Machine-learning estimates, not calculations

corundum (Al2O3), Mn_i-Cu_i associate | ML-predicted HSE06 hybrid DFT (remark: shallow levels aren't counted) | trap level E_t − E_v (2−/−): 7.72 eV
ceria (CeO2) (Fm-3m), Na_i-Re_Ce associate | ML-predicted HSE06 hybrid DFT (remark: shallow levels aren't counted) | trap level E_t − E_v (2+/3+): 2.56 eV
GaN, Li_i-Re_Ga associate | estimated HSE06 hybrid DFT (remark: shallow levels aren't counted) | trap level E_t − E_v (0/+): 2.42 eV
monoclinic HfO2, K_i-C_O associate | ML-HSE06 hybrid DFT (remark: shallow levels aren't counted) | trap level E_t − E_v (−/0): 2.77 eV
zircon-type HfSiO4, Sr_Si-La_Hf associate | ML-HSE06 hybrid DFT (remark: shallow levels aren't counted) | trap level E_t − E_v (+/2+): 0.37 eV
MgO, Zn_Mg-Na_Mg associate | ML-predicted HSE06 hybrid DFT (remark: shallow levels aren't counted) | trap level E_t − E_v (0/+): 0.36 eV
c-BAs, Zr_B-Ca_B associate | surrogate HSE06 hybrid DFT (remark: shallow levels aren't counted) | trap level E_t − E_v (+/2+): 0.07 eV
C (Fd-3m), Sb on C's site next to interstitial C | ML-predicted HSE06 hybrid DFT (remark: shallow levels aren't counted) | trap level E_t − E_v (0/+): 2.05 eV
3C-SiC (F-43m), Pt_Si-Al_Si associate | ML-estimated HSE06 hybrid DFT (remark: shallow levels aren't counted) | trap level E_t − E_v (−/0): 0.79 eV
h-BN, Ta_B-N_B associate | estimated HSE06 hybrid DFT (remark: shallow levels aren't counted) | trap level E_t − E_v (−/0): 4.55 eV
cubic Sc2O3, N_O-Li_Sc associate | estimated HSE06 hybrid DFT (remark: shallow levels aren't counted) | trap level E_t − E_v (3−/2−): 3.21 eV
Si, Ge_Si-Cd_Si associate | ML-estimated HSE06 hybrid DFT (remark: shallow levels aren't counted) | trap level E_t − E_v (2−/−): 0.94 eV
GaP, C_i-Te_P associate | ML-predicted HSE06 hybrid DFT (remark: shallow levels aren't counted) | trap level E_t − E_v (−/0): 1.25 eV
tetragonal SnO, B_Sn-As_Sn associate | ML-HSE06 hybrid DFT (remark: shallow levels aren't counted) | trap level E_t − E_v (+/2+): 0.21 eV
rutile TiO2, S_O-Br_O associate | ML-estimated HSE06 hybrid DFT (remark: shallow levels aren't counted) | trap level E_t − E_v (7+/8+): 0.09 eV
Ge, N_i-Sn_Ge associate | ML-HSE06 hybrid DFT (remark: shallow levels aren't counted) | trap level E_t − E_v (0/+): 0.29 eV
2H-WSe2, Sn_W-Re_W associate | ML-estimated HSE06 hybrid DFT (remark: shallow levels aren't counted) | trap level E_t − E_v (−/0): 0.31 eV
ZnSe, O_i-S_Se associate | surrogate HSE06 hybrid DFT (remark: shallow levels aren't counted) | trap level E_t − E_v (0/+): 0.01 eV
Cu2O (Pn-3m), Sn on Cu's site next to Y on Cu's site | ML-predicted HSE06 hybrid DFT (remark: shallow levels aren't counted) | trap level E_t − E_v (0/+): 1.54 eV
2H-MoS2 (P63/mmc), interstitial Cl next to interstitial O | ML-estimated HSE06 hybrid DFT (remark: shallow levels aren't counted) | trap level E_t − E_v (−/0): 1.17 eV